Estimates, from a fitted model

Table. ML-estimated H_V [GPa].
AlAu5 | 2.5
Pt$_{0.96}$Rh$_{0.04}$ | 0.76
Mg$_{0.35}$Fe$_{0.65}$Cu$_2$GeSe$_4$ | 2.8
GeNi$_7$ | 3.3
Sr$_3$Nb$_2$CuO$_9$ | 9
Cs$_4$Er$_4$Cu$_6$S$_{15}$ | 2.4
Sr$_{0.3}$Eu$_{0.7}$Se | 2.0
Fe$_{2.107}$Ru$_{0.043}$P$_5$B$_2$ | 11
ReSbSe | 4.4
BaSm$_3$As$_4$Ag | 3.6
Ti$_{0.66}$W$_{0.34}$C | 34
Pt$_{2.309}$Ir$_{0.012}$Fe$_{0.69}$Co$_{0.962}$Cu$_{0.027}$ | 2.7
Zn0.53Hg0.47Se | 0.9
Bi$_2$Ru$_2$S | 3.2
V5InAu2 | 4.7
CeFe2Si2 | 7.9